## Co<sub>3</sub>LuB<sub>2</sub> [P6/mmm, #191]
ML-r2SCAN meta-GGA results
interband ε2 (3 eV): 12.3

## La<sub>3</sub>Nb<sub>9</sub>Ni<sub>8</sub>Ge<sub>4</sub>Pd<sub>2</sub> [Immm, #71]
ML-r2SCAN meta-GGA results
interband ε2 (3 eV): 17.8